These calculated values have been blurred a little, so none is exact

Task: estimate the approximate HSE06 result for a nearest-neighbor N_O–B_Mg pair in MgO (magnesium monoxide).
Answer: binding energy (positive if they attract) (between neutral defects) 5.68 eV

Q: What does approximate HSE06 give for a nearest-neighbor Mg_Ga–Ca_Ga pair in GaN (gallium mononitride) (remark: the host may rearrange around Ca_Ga–Mg_Ga(+1))?
A: The binding energy (positive if they attract) (Ca_Ga(+1) + Mg_Ga(0) → Ca_Ga–Mg_Ga(+1)) is 0.8 eV.

Q: What does approximate HSE06 give for a nearest-neighbor Mg_Hf–C_O pair in HfO2 (hafnium(IV) oxide) (No. 29) (remark: C_O–Mg_Hf(-2) has rearranged away from the named sites; the host may rearrange around C_O–Mg_Hf(-2))?
A: The binding energy (positive if they attract) (C_O(0) + Mg_Hf(-2) → C_O–Mg_Hf(-2)) is 0.56 eV.

Task: estimate the approximate HSE06 result for a nearest-neighbor P_Si–N_C pair in 4H-carborundum.
Answer: binding energy (positive if they attract) (between neutral defects) 0.98 eV